Estimates for ideal, clean interfaces

Crystal & Theory & Remark & Work of separation [J/m²] \\
\hline
P42/mnm MnO2(100) on Fm-3m PbSe(100) & ML-predicted r2SCAN+rVV10 & - & 0.89 \\
Cs$_2$PbCl$_6$(110) covered by LaYO$_3$(100) & ML-predicted r2SCAN+rVV10 & - & 0.88 \\
R-3m RbSmS2(0001) on I4/mmm PbF4(001) & ML-predicted r2SCAN+rVV10 & - & 0.92 \\
CaMg$_2$As$_2$(10-11) covered by WS$_2$(0001) & ML-predicted r2SCAN+rVV10 & - & 0.37 \\
Al(111) covered by ScGe$_2$(001) & ML-predicted r2SCAN+rVV10 & - & 1.89 \\
P63/mmc Co(0001) on C2/m Ga2O3(100) & ML-predicted r2SCAN+rVV10 & this method failed a lab check: work of separation & 0.98 \\
Nb$_3$Te(111) covered by TaIrTe$_4$(001) & ML-predicted r2SCAN+rVV10 & - & 1.67 \\
Ta$_2$Se(001) covered by AuSn(10-10) & ML-predicted r2SCAN+rVV10 & - & 0.58 \\